# Properties predicted by machine learning (not first-principles results)

formula, space group, case, theory, remark, result
"amorphous germanium-arsenic-antimony-tellurium (32 at.% Ge, 17 at.% As, 15 at.% Sb and 36 at.% Te)", -, -, ML-r2SCAN+rVV10, a learned potential made the glass, formation energy 0.1 eV/atom
Sc3Rh4Cu, R-3m, (10-17) surface, ML-r²SCAN, -, surface energy 1.9 J/m²
Na4MnTaO6, #5, -, ML-HSE06, -, estimated band gap 2.7 eV
YbPtZn, #62, -, ML-r²SCAN, -, plasma frequency 3.4 eV
Ba2YLi5S6, #12, "neutral yttrium vacancy (V(Y)), Y-rich", ML-r²SCAN, -, formation energy 9.7 eV
Zr2In7Fe7Ir3 (10-1), #1, -, ML-r²SCAN, -, surface energy 1.3 J/m²
1L-antimonene on a copper(110) electrode, -, -, ML-r2SCAN+rVV10, -, unrelaxed work of separation 1.3 J/m²
BaPd5Sb3, Cmcm, -, ML-r²SCAN, -, formation energy -0.7 eV per atom